ML-r2SCAN+rVV10, against HSE06's band edges gives interstitial Cu in Cs2SnI2Cl2 (I4/mmm) a distance of the deepest charge transition level from the closer band edge of 0.5 eV.

ML-r2SCAN+rVV10, against HSE06's band edges gives a substitutional Al impurity at the Zr site (Al_{Zr}) in rhombohedral ZrSnO3 (zirconium tin oxide) (#148) a distance of the deepest charge transition level from the closer band edge of 0.42 eV.

ML-r2SCAN+rVV10, against HSE06's band edges predicts that a substitutional Zn impurity at the In site (Zn_{In}) in tetragonal InLi2SeCl3 (#88) has a distance of the deepest charge transition level from the closer band edge of 1.5 eV.

ML-r2SCAN, against HSE06's band edges predicts that a H interstitial defect (H_{i}) in monoclinic FeP4 (iron phosphide) (#15) has a distance of the deepest charge transition level from the closer band edge of 0.5 eV.

ML-r2SCAN+rVV10, against HSE06's band edges gives a substitutional Li impurity at the Cd site (Li_{Cd}) in tetragonal CdBe3Se4 (cadmium beryllium selenide) (#121) a distance of the deepest charge transition level from the closer band edge of 0.44 eV.

ML-r2SCAN, against HSE06's band edges gives interstitial Cl in Gd3CuO6 (Ia-3) a distance of the deepest charge transition level from the closer band edge of 0.9 eV.

ML-r2SCAN+rVV10, against HSE06's band edges gives Sn on Bi's site in Sr4Bi2O (I4mm) a distance of the deepest charge transition level from the closer band edge of 0.39 eV.

ML-r2SCAN, against HSE06's band edges gives a substitutional Hg impurity at the Lu site (Hg_{Lu}) in monoclinic LiBaLuS3 (lithium barium lutetium sulfide) (#12) a distance of the deepest charge transition level from the closer band edge of 0.7 eV.

ML-r2SCAN+rVV10, against HSE06's band edges gives Ga on Ge's site in Ge4SiSe6 (Cc) a distance of the deepest charge transition level from the closer band edge of 0.6 eV.

ML-r2SCAN, against HSE06's band edges gives a H interstitial defect (H_{i}) in hexagonal Be2B3N7 (#189) a distance of the deepest charge transition level from the closer band edge of 1.4 eV.

ML-r2SCAN+rVV10, against HSE06's band edges predicts that interstitial H in Cd3BeTe4 (I-42m) has a distance of the deepest charge transition level from the closer band edge of 0.9 eV.

ML-r2SCAN, against HSE06's band edges gives a substitutional As impurity at the Se site (As_{Se}) in monoclinic Cd2HgSe3 (cadmium mercury selenide) (#9) a distance of the deepest charge transition level from the closer band edge of 0.31 eV.